Output of a DFT surrogate (not simulated directly):

When LaOAt (space group P4/nmm, tetragonal) is calculated with ML-r²SCAN+rVV10, the mean electron effective mass is 2.16 electron masses.